# Output of a DFT surrogate for known or invented materials (not first-principles results)

[ML-RPBE] Be2SnSiP4 in I41md, (001) surface: adsorption energy of H by RPBE = -0.26 eV
[ML-r2SCAN] gadolinium tin tantalum oxide GdSnTaO6 in Pna2_1, (310) facet: surface energy = 1.38 J/m2
[ML-r2SCAN] I in Pt at 600 K: free energy of segregation to grain boundaries = -1.03 eV
[ML-r2SCAN] copper iridium germanide Cu4Ir5Ge in C2/m, (110) facet: work function = 5.00 eV
[ML-HSE06] vanadium oxide V2O5 in Pmmn, Mo atom occupying a vanadium lattice site (remark: further charges may be stable): transition level above valence band (+1/0) = 2.55 eV
[ML-r2SCAN] Ti5Ag2Ga intermetallic in Pbam, (010) facet: surface energy = 1.75 J/m2
[ML-DD-RSH-CAM] strontium tin nitride Sr5Sn2N6 in C2/c, Sn self-interstitial (remark: further charges may be stable): transition level above valence band (0/-1) = 2.15 eV
[ML-r2SCAN] Na3Er3Mn6PbAu5(221) in P4mm: surface energy = 0.90 J/m2
[ML-r2SCAN+rVV10 with HSE06 band edges] manganese tantalum selenide MnTa4Se8 in F-43m, missing Mn atom, under the most favorable growth conditions for the defect (remark: further charges may be stable): formation energy with Fermi level in mid gap = 0.31 eV
[ML-r2SCAN] cesium potassium cobalt oxide CsK2CoO2 in I4/mmm: shear modulus = 11.4 GPa
[ML-r2SCAN] body-centered cubic Ta, isolated Al solute atom: heat of solution from its element = -0.41 eV
[ML-r2SCAN] YPdBi intermetallic in F-43m, neutral missing Y atom, yttrium-rich environment: formation energy = 3.21 eV
[ML-HSE06] gallium molybdenum oxide Ga6MoO12 in P4_2mc, (001) facet, from the bulk band edges: ionization energy = 8.19 eV
[ML-HSE06] bismuth gadolinium molybdenum oxide BiGdMoO6 in P-31c, (11-24) facet, from the bulk band edges: ionization energy = 6.29 eV
[ML-r2SCAN+rVV10] Cu3Cd4I in P-3m1: formation energy = -0.05 eV/atom
[ML-HSE06 + SOC] In0.8125Al0.125Ga0.0625As–In0.4375Al0.5625As0.25Sb0.75 heterointerface, pseudomorphic on AlAs0.25Sb0.75(110) (remark: this method failed a lab check): hole barrier from the first layer into the second = -0.50 eV
[ML-HSE06] InSiS3 in C2/m: electronic permittivity = 6.34
[ML-HSE06] bismuth nickel oxide Bi2NiO5 in R3m: electronic permittivity = 6.87
[ML-r2SCAN] LaY2Si2BrO8 in C2/c (remark: without LO-TO splitting): highest zone-center phonon frequency = 1037 cm-1
[ML-r2SCAN] Ti in P63/mmc, dilute Zn solute: heat of solution from its element = -0.25 eV
[ML-r2SCAN with HSE06 band edges] Si3N4 in Fd-3m, Te on N's site (remark: further charges may be stable): transition level above valence band (0/-1) = 4.00 eV
[ML-r2SCAN+rVV10] cesium cadmium antimonide Cs4CdSb2 in R-3m, temperature: 300: mean lattice thermal conductivity with one isotope of each element at 300 K by the Boltzmann equation in r2SCAN = 0.50 W/(m K)
[an ML model of a dielectric-dependent hybrid + SOC] β-(Al0.75Ga0.25)2O3–β-(In0.125Ga0.875)2O3 heterointerface, pseudomorphic on β-Al0.75Ga1.25O3(−201) (remark: this method failed a lab check): electron barrier from the first layer into the second = -1.36 eV
[ML-r2SCAN] Ca8GaCu2 intermetallic in C2/m: formation energy = -0.08 eV/atom